Machine-learning estimates, not calculations

estimated HSE06 gives tellurium at a phosphorus site beside a gallium atom occupying an indium site in ZB InP a pair binding energy for a Fermi level at the conduction band's bottom of 0.09 eV.

ML-HSE06 gives Mg on B's site next to a vacancy of B in cubic BAs (F-43m) a pair binding energy at total charge -3 of -0.09 eV.